Surrogate-model predictions

crystal; symmetry; system; theory; remark; result
4H-SiC; P63mc; Sn on C's site next to interstitial C; ML-HSE06 hybrid DFT; shallow levels aren't counted; (3+/2+) charge transition level above the VBM 0.24 eV
cubic GaAs; -; Br atom occupying an As lattice site next to a Si atom occupying a Ga lattice site; ML-predicted HSE06 hybrid DFT; -; pair binding energy for neutral pair from neutral constituents (energy cost of separating the pair) 0.28 eV
cubic diamond (carbon); -; P_{C}–Li_{i} center; ML-HSE06 hybrid DFT; -; pair binding energy for P_{C}⁺ + Li_{i}⁺ → (P_{C}–Li_{i})²⁺ (energy cost of separating the pair) -1.1 eV
o-hafnium oxide; Pca21, no. 29; W_{Hf}–Vac_{O} center; ML-predicted HSE06 hybrid DFT; -; pair binding energy for W_{Hf}⁴⁻ + Vac_{O}²⁻ → (W_{Hf}–Vac_{O})⁶⁻ (energy cost of separating the pair) 1.07 eV
alpha-alumina; R-3c, no. 167; S_{O}–Y_{Al} center; ML-estimated HSE06 hybrid DFT; -; pair binding energy for S_{O}²⁺ + Y_{Al}⁰ → (S_{O}–Y_{Al})²⁺ (energy cost of separating the pair) 0.79 eV
β-Ga2O3; C2/m; Nb on Ga's site next to P on O's site; ML-predicted HSE06 hybrid DFT; shallow levels aren't counted; (+/0) charge transition level above the VBM 3.46 eV
bulk 2H-molybdenum disulfide; P63/mmc, no. 194; interstitial Pt diffusion, 1+ charge state; ML-predicted r2SCAN meta-GGA; -; migration barrier 0.86 eV
zinc-blende SiGe; -; N_{Ge}–Sn_{Ge} center, an ordered alloy; surrogate HSE06 hybrid DFT; -; pair binding energy for N_{Ge}⁻ + Sn_{Ge}⁰ → (N_{Ge}–Sn_{Ge})⁻ (energy cost of separating the pair) 0.28 eV
diamond cubic Si; Fd-3m; interstitial Na next to interstitial vanadium (V, which isn't a vacancy); ML-predicted HSE06 hybrid DFT; -; pair binding energy for neutral pair from neutral constituents (energy cost of separating the pair) 0.57 eV
wurtzite beryllium oxide; P63mc, no. 186; migration of the Zr_{Be}–Vac_{Be} pair, 2- charge state; ML-r2SCAN meta-GGA; -; migration barrier 2.37 eV
monoclinic zirconia; -; Se_{O}–O_{i} center; ML-HSE06 hybrid DFT; shallow levels aren't counted; (2+/0) charge transition level above the VBM 1.98 eV
bixbyite indium oxide; Ia-3, no. 206; interstitial Pt diffusion, neutral charge state; surrogate r2SCAN meta-GGA; -; migration barrier 1.45 eV